Estimated by a model fitted to DFT

monoclinic Ga₂O₃, iron–hafnium defect pair (Fe_Ga–Hf_Ga); ML-predicted HSE06 hybrid DFT; association energy (isolated defects minus complex) for neutral defects 1 eV
monoclinic HfO₂, tin–cobalt defect pair (Sn_Hf–Coᵢ); ML-estimated HSE06 hybrid DFT; association energy (isolated defects minus complex) for Sn_Hf (q = -2) + Coᵢ (q = 0) → (Sn_Hf–Coᵢ) (q = -2) 0.47 eV
monoclinic ZrO₂ (P2₁/c), carbon–indium defect pair (C_O–In_Zr); surrogate HSE06 hybrid DFT; association energy (isolated defects minus complex) for neutral defects 3.12 eV
beta-Si₃N₄ (P6₃/m), tantalum–titanium defect pair (Ta_Si–Ti_Si); ML-HSE06 hybrid DFT; association energy (isolated defects minus complex) for neutral defects 1.28 eV
4H-SiC, magnesium–fluorine defect pair (Mg_Si–Fᵢ); surrogate HSE06 hybrid DFT; association energy (isolated defects minus complex) for Fermi energy at the conduction band edge -0.52 eV
zincblende BN, aluminum–yttrium defect pair (Al_B–Y_B); estimated HSE06 hybrid DFT; association energy (isolated defects minus complex) for Al_B (q = 0) + Y_B (q = 0) → (Al_B–Y_B) (q = 0) -0.19 eV
c-In₂O₃, beryllium–carbon defect pair (Be_In–Cᵢ); ML-estimated HSE06 hybrid DFT; association energy (isolated defects minus complex) for neutral defects 3.73 eV
alpha-quartz SiO₂, bromine–carbon defect pair (Br_O–Cᵢ); ML-predicted HSE06 hybrid DFT; association energy (isolated defects minus complex) for Br_O (q = +1) + Cᵢ (q = +1) → (Br_O–Cᵢ) (q = +2) -0.69 eV
ceria (CeO2) (Fm-3m), Hf on Ce's site next to N on O's site; surrogate HSE06 hybrid DFT; association energy (isolated defects minus complex) for Hf_Ce (q = 0) + N_O (q = +5) → (Hf_Ce–N_O) (q = +5) 0.89 eV
wurtzite AlN (P63mc), interstitial Cr next to interstitial Ni; ML-HSE06 hybrid DFT; association energy (isolated defects minus complex) for Fermi energy at mid-gap 0.57 eV
α-Al₂O₃, titanium–copper defect pair (Ti_Al–Cuᵢ); ML-estimated HSE06 hybrid DFT; association energy (isolated defects minus complex) for Ti_Al (q = +1) + Cuᵢ (q = +2) → (Ti_Al–Cuᵢ) (q = +3) -0.78 eV
diamond cubic Si (Fd3̄m), fluorine–manganese defect pair (Fᵢ–Mnᵢ); ML-predicted HSE06 hybrid DFT; association energy (isolated defects minus complex) for Fᵢ (q = +1) + Mnᵢ (q = 0) → (Fᵢ–Mnᵢ) (q = +1) 1.26 eV
B1 MgO, sulfur–carbon defect pair (S_O–Cᵢ); ML-estimated HSE06 hybrid DFT; association energy (isolated defects minus complex) for S_O (q = 0) + Cᵢ (q = +2) → (S_O–Cᵢ) (q = +2) 0.78 eV
alpha-GaN, aluminum–nickel defect pair (Al_Ga–Niᵢ); ML-HSE06 hybrid DFT; association energy (isolated defects minus complex) for Al_Ga (q = 0) + Niᵢ (q = +2) → (Al_Ga–Niᵢ) (q = +2) -0.02 eV
alpha-Ge, substitutional tellurium neighboring an interstitial vanadium atom; ML-HSE06 hybrid DFT; association energy (isolated defects minus complex) for neutral defects 0.64 eV
cubic Sc₂O₃, niobium–chromium defect pair (Nb_Sc–Crᵢ); ML-predicted HSE06 hybrid DFT; association energy (isolated defects minus complex) for Nb_Sc (q = 0) + Crᵢ (q = -1) → (Nb_Sc–Crᵢ) (q = -1) 1.06 eV
cubic Y2O3 (Ia-3), Be on Y's site next to interstitial K; ML-HSE06 hybrid DFT; association energy (isolated defects minus complex) for Fermi energy at the conduction band edge 0.95 eV
zincblende GaAs (F4̄3m), iron–indium defect pair (Fe_Ga–In_Ga); ML-estimated HSE06 hybrid DFT; association energy (isolated defects minus complex) for Fe_Ga (q = 0) + In_Ga (q = 0) → (Fe_Ga–In_Ga) (q = 0) 0.04 eV
ZnGaInO₄ (P2/m), silver–oxygen defect pair (Ag_Ga–Oᵢ), ordered alloy phase; ML-predicted HSE06 hybrid DFT; association energy (isolated defects minus complex) for neutral defects 0.86 eV
rutile TiO2 (P42/mnm), interstitial Cl next to interstitial Mn; ML-predicted HSE06 hybrid DFT; association energy (isolated defects minus complex) for neutral defects 0.39 eV
2H-MoS2 (P63/mmc), Cl on S's site next to Mg on Mo's site; ML-predicted HSE06 hybrid DFT; association energy (isolated defects minus complex) for Cl_S (q = 0) + Mg_Mo (q = -2) → (Cl_S–Mg_Mo) (q = -2) 1.68 eV
alpha-SnO, zirconium substitutional on tin neighboring an interstitial vanadium atom; estimated HSE06 hybrid DFT; association energy (isolated defects minus complex) for Zr_Sn (q = 0) + vanadiumᵢ (q = +3) → (Zr_Sn–vanadiumᵢ) (q = +3) 0.2 eV
sinoite (Si₂N₂O), aluminum–yttrium defect pair (Al_Si–Y_Si); ML-HSE06 hybrid DFT; association energy (isolated defects minus complex) for Al_Si (q = 0) + Y_Si (q = +1) → (Al_Si–Y_Si) (q = +1) 0.69 eV